Estimates for ideal, clean interfaces

the hexagonal MoN(11-20)/tetragonal Nb5Si3(101) interface was studied in surrogate r2SCAN+rVV10, where its work of separation (WoS) equals 4.4 J m⁻². Within surrogate r2SCAN+rVV10, the tetragonal TiAlN2(001) [rock salt (100)]/orthorhombic SrZrO3(010) interface (remark: this method failed a lab check: work of separation) is found to have a work of separation (WoS) of 2.7 J m⁻². P-4m2 InGaAs2(100) [zincblende (110)] on I-42d CuAlS2(110) was studied in surrogate r2SCAN+rVV10, where its work of separation (WoS) equals 0.6 J m⁻². Rh(001) on C-terminated W2C(110) (ζ-Fe2N type) was studied in surrogate r2SCAN+rVV10 (remark: this method has passed no lab check, and failed one on pairs that react), where its interfacial cleavage energy equals 4.3 J m⁻². Fm-3m Ag(100) on P42/m PdS(001) was studied in surrogate r2SCAN+rVV10 (remark: this method failed a lab check: work of separation), where its work of separation (WoS) equals 1.7 J m⁻². the orthorhombic HfSi2(021)/tetragonal Nb21S8(110) interface was studied in surrogate r2SCAN+rVV10, where its work of separation (WoS) equals 3.9 J m⁻². Fd-3m YPt2(110) on Fm-3m PbS(110) was studied in surrogate r2SCAN+rVV10 (remark: this method failed a lab check: work of separation), where its work of separation (WoS) equals 1.5 J m⁻². Within surrogate r2SCAN+rVV10, the orthorhombic SrSn(001)/hexagonal Pt2B(0001) interface is found to have a work of separation (WoS) of 2.5 J m⁻². Within surrogate r2SCAN+rVV10, the orthorhombic LaRh(010)/cubic VRh3(110) interface is found to have a work of separation (WoS) of 3.2 J m⁻². Within surrogate r2SCAN+rVV10, the tetragonal Ti5Te4(110)/tetragonal TiAl(101) interface is found to have a work of separation (WoS) of 1.6 J m⁻². the rhombohedral CrI3(0001)/trigonal ZrSe2(0001) interface was studied in surrogate r2SCAN+rVV10, where its work of separation (WoS) equals 0.3 J m⁻². Within surrogate r2SCAN+rVV10, the cubic YMg(110)/tetragonal MoO2(001) interface is found to have a work of separation (WoS) of 2.8 J m⁻². the orthorhombic Rh2O3(100)/cubic Rb2S(110) interface was studied in surrogate r2SCAN+rVV10, where its work of separation (WoS) equals 0.9 J m⁻². Within surrogate r2SCAN+rVV10, P-3m1 TiTe2(0001) on P4/nmm SrTiN2(001) (remark: this method failed a lab check: work of separation) is found to have a work of separation (WoS) of 0.7 J m⁻². Within surrogate r2SCAN+rVV10, the orthorhombic BaMgF4(010)/rhombohedral SrCN2(11-20) interface is found to have a work of separation (WoS) of 0.6 J m⁻². Within surrogate r2SCAN+rVV10, Fm-3m NdTe(100) on P-3m1 Ti2O(10-10) is found to have a work of separation (WoS) of 2.2 J m⁻².